BaCaAlF$_7$ in P2/c was studied in ML-r2SCAN meta-GGA, where its energy of cohesion equals 5.5 eV atom⁻¹. Within ML-r2SCAN+rVV10, In$_6$Al$_6$SbAs$_{11}$ in P222$_1$ is found to have an energy of cohesion of 3.6 eV atom⁻¹. MgInSiN$_3$ in Pnn2 was studied in ML-r2SCAN meta-GGA, where its energy of cohesion equals 4.8 eV atom⁻¹. Mg3ZrGe6As2Rh8 in P21/m was studied in ML-r2SCAN meta-GGA, where its energy of cohesion equals 4.8 eV atom⁻¹. Within ML-r2SCAN meta-GGA, Ti$_2$RhZn in P4/mmm is found to have an energy of cohesion of 4.6 eV atom⁻¹. TiOSe in P213 was studied in ML-r2SCAN meta-GGA, where its energy of cohesion equals 5.5 eV atom⁻¹. Ca$_5$Al$_2$As$_6$ in Pbam was studied in ML-r2SCAN meta-GGA, where its energy of cohesion equals 3.8 eV atom⁻¹. Within ML-r2SCAN meta-GGA, La$_7$ZnCu$_{11}$Sn$_6$Pd$_3$ in Pm is found to have an energy of cohesion of 4.2 eV atom⁻¹. Within ML-r2SCAN meta-GGA, Mg$_2$RhPt in Fm-3m is found to have an energy of cohesion of 4.3 eV atom⁻¹. CaMgMnN$_2$ in P4/nmm was studied in ML-r2SCAN meta-GGA, where its energy of cohesion equals 4.1 eV atom⁻¹. Within ML-r2SCAN meta-GGA, Li$_3$In$_3$Ag$_8$Pt$_2$Au$_8$ in P2$_1$/m is found to have an energy of cohesion of 3.3 eV atom⁻¹. Sr$_8$Ca$_4$CuAu$_3$N$_4$ in P-4m2 was studied in ML-r2SCAN+rVV10, where its energy of cohesion equals 3.6 eV atom⁻¹.